crystal & space group & system & method & workfunction [eV] \\
\hline
(010) Y$_{4}$PtPTe$_{2}$ surface & C2/c, no. 15 & - & ML-r²SCAN+rVV10 & 3.56 \\
HfZr3As4 & P3m1 & (11-20) surface & ML-r²SCAN+rVV10 & 3.87 \\
(100) InTiO surface & Pmmn, no. 59 & - & ML-r2SCAN & 3.86 \\
(11$\bar{2}$) Ba$_{3}$InN surface & C2/m, no. 12 & - & ML-r2SCAN & 2.47 \\
Ni3GeSi5 & Cmce & (111) surface & ML-PBEsol & 4.74 \\
MnK2Co3 & P-3m1 & (10-12) surface & ML-r2SCAN & 2.40 \\
(02$\bar{2}$1) Ti$_{5}$Hg$_{2}$C$_{3}$ surface & R$\bar{3}$m, no. 166 & - & ML-PBEsol & 3.81 \\
(110) Co$_{2}$TaNi surface & Fm$\bar{3}$m, no. 225 & - & ML-r2SCAN & 4.63 \\
(114) KLa$_{2}$Sc$_{2}$Ru$_{2}$V$_{2}$O$_{5}$ surface & I4/mmm, no. 139 & - & ML-r2SCAN & 2.40 \\
cubic OsRe$_3$TiY & I$\bar{4}$3m, cubic & (100) surface & ML-r2SCAN & 3.86 \\
MnRuO4 & P2/c & (100) surface & ML-r2SCAN & 6.04 \\
(011) Cu$_{8}$Ge surface & Cmcm, no. 63 & - & ML-r2SCAN & 4.60 \\
SrPd5 & P6/mmm & (30-31) surface & ML-LDA & 4.41 \\
(103) Mg$_{6}$PtCu$_{2}$ surface & Immm, no. 71 & - & ML-r2SCAN & 3.71 \\
(331) PtIn$_{2}$ surface & Fm$\bar{3}$m, no. 225 & - & ML-PBEsol & 4.35 \\
tetragonal B$_2$RuSe$_2$Sm & P4mm, tetragonal & (104) surface & ML-r2SCAN & 4.19 \\
(10$\bar{1}$0) CsPd$_{3}$Te$_{3}$ surface & P6$_{3}$/m, no. 176 & - & ML-r²SCAN+rVV10 & 3.46 \\
(0001) BaIr surface & P6$_{3}$/mmc, no. 194 & - & ML-r2SCAN & 2.17 \\
Ra2Ti7WN9 & P21212 & (001) surface & ML-r2SCAN & 2.25 \\
(10$\bar{1}$) Nb$_{4}$N$_{3}$ surface & C2/m, no. 12 & - & ML-r2SCAN & 3.17 \\
(105) LaCo$_{2}$Au$_{2}$ surface & I4/mmm, no. 139 & - & ML-r2SCAN & 3.62 \\
(021) Zr$_{4}$Nb$_{2}$In$_{3}$C$_{3}$ surface & C2/c, no. 15 & - & ML-PBEsol & 3.83 \\
(10$\bar{1}$) Sc$_{6}$GeTe$_{3}$Se$_{2}$ surface & C2/m, no. 12 & - & ML-r2SCAN & 3.33 \\
(100) Mg$_{6}$Ga$_{5}$ surface & C2/m, no. 12 & - & ML-r2SCAN & 3.86 \\
AgGaSe2 & Pmn21 & (001) surface & ML-r²SCAN+rVV10 & 4.88 \\
(001) Cs$_{4}$Cd$_{2}$Ag$_{6}$PdPt surface & Immm, no. 71 & - & ML-r2SCAN & 1.63 \\
(0001) SrIn$_{2}$Cu$_{3}$Sn$_{2}$O$_{6}$ surface & R3m, no. 160 & - & ML-r²SCAN+rVV10 & 4.24 \\
(110) Sc$_{2}$PTe surface & P4/mmm, no. 123 & - & ML-r2SCAN & 3.49 \\
Y2ZnAs2Te & P4/nmm & (001) surface & ML-r2SCAN & 5.11 \\
(001) Sc$_{2}$CuIn$_{8}$ surface & P4/mmm, no. 123 & - & ML-r2SCAN & 4.18 \\
Co2As & Amm2 & (120) surface & ML-r2SCAN & 4.56 \\
(100) PrTa$_{2}$C surface & Cmmm, no. 65 & - & ML-r2SCAN & 3.62 \\